crystal, symmetry, functional, cohesive energy of the solid [eV/atom]
orthorhombic TmTaGa2, "Amm2, No. 38", ML-r2SCAN+rVV10, 5.23
orthorhombic Y10Mg7ZnCu9, "Cccm, No. 66", ML-DFT-r2SCAN, 3.50
tetragonal Ba4Cu3Pt, "P4/mmm, No. 123", ML-DFT-r2SCAN, 3.38
MgRh5Al4, P4/mmm, ML-DFT-r2SCAN, 5.42
LuGa2Ni4Rh3Au, R-3m, ML-DFT-r2SCAN, 4.79
triclinic Na3Al3B2Se4S5, "P-1, No. 2", ML-r2SCAN+rVV10, 4.17
tetragonal Pt12Zn5, "I4/m, No. 87", ML-DFT-r2SCAN, 4.81
trigonal NbTiTe3, "P3m1, No. 156", ML-r2SCAN+rVV10, 4.50